Machine-learning estimates (not simulated directly):

Calculations on double-layer NaB(OH)₄ with ML-r2SCAN+rVV10 (remark: this method failed a lab check) yield an ideal work of separation of 0.563 J/m^2.

With ML-r2SCAN, we obtain for the NiBi₂/AlGaAs₂(110) metal-semiconductor junction an interfacial energy per unit area (γ_int) of 0.61 J/m^2.

With ML-r2SCAN and r2SCAN+rVV10, we obtain for InPS₃ [#36] an ε∞ of 7.75.

Calculations on C₇Ru₁₈Y₃Zr₆ [#139] with ML-r2SCAN yield a shear modulus μ of 126 GPa.

Calculations on a-Al₂O₃ with a crystalline TiZrN₂ metal gate with ML-r2SCAN (remark: a learned potential made the glass; this method failed a lab check) yield a gate electrode EWF of 3.21 eV.

Calculations on amorphous Si₀.₅₅Al₀.₄₅O₁.₂₀₄N₀.₃₈ with ML-HSE06 (remark: a learned potential made the glass) yield a predicted bandgap with tail states of 4.63 eV.

With ML-r2SCAN, we obtain for the ScGa/germanium(111) metal-semiconductor junction an interfacial energy per unit area (γ_int) of -0.18 J/m^2.

Calculations on O₂PbS₂SrZn₂ [#156] with ML-r2SCAN yield a r2SCAN electronic dielectric constant of 5.43.

With ML-r2SCAN+D3, we obtain for amorphous Te₂₅Si₃₁S₄₀Se₄ (remark: a learned potential made the glass) an energy of formation (E_form) of -0.36 eV per atom.

With ML-r2SCAN+U, we obtain for F₆GaInNi [#149] a predicted band gap Eg of 3.55 eV.

With ML-r2SCAN, we obtain for the Al_Mn + Mn_Al antisite pair in Al₄Mn [#229] (charge: 0) a formation energy of a close antisite pair of 2.27 eV.

Calculations on the point defect Al_N in C₆H₁₄CuN₂O₅ [#15] with an ML model of the study of a defect (r2SCAN+rVV10, against HSE06's band edges) (remark: further charges may be stable) yield a formation energy of the defect with the Fermi level at mid-gap, under growth conditions that favour it of 4.31 eV.